formula  method  interface energy [J/m²]
Ag3Sb on GaN(000-1)  ML-r2SCAN  1.4
Au5Sn on ZnTe(001)  ML-r2SCAN  0.4